Estimates for ideal, clean interfaces

We ran ML-r²SCAN+rVV10 on GeS(001) covered by RuIn3(101) and found that its work of separation is 1.21 J/m². When C2/c SrGa4O7(001) on Pn-3m Ag2O(110) is calculated with ML-r²SCAN+rVV10, the work of separation is 1.04 J/m². When V3S(110) covered by LaSe(100) is calculated with ML-r²SCAN+rVV10, the work of separation is 1.74 J/m². When Pm-3n Nb3Au(111) on Pbam Y4C5(010) is calculated with ML-r²SCAN+rVV10, the work of separation is 3.92 J/m².